Machine-learning estimates, not calculations

Crystal; Functional; Work of separation (WoS) [J m⁻²]
Dy(10-10) with a Ti3Al(10-10) overlayer; ML-predicted r2SCAN+rVV10; 2.85
MgNb2O6(100) with a TiO2(101) [I4_1/amd] overlayer; ML-predicted r2SCAN+rVV10; 0.98